Estimates, from a fitted model

Each compound, then its ML-estimated formation enthalpy [eV atom⁻¹]
Cu$_3$Cs$_2$: 0.10
YbGa3 [Pm-3m]: -0.47
Ta2Ni3Se [P63/mmc]: -0.45
GaVAl$_2$: -0.28
Li3Sn2BSb3F25: -2.6
O$_6$S$_6$: -0.9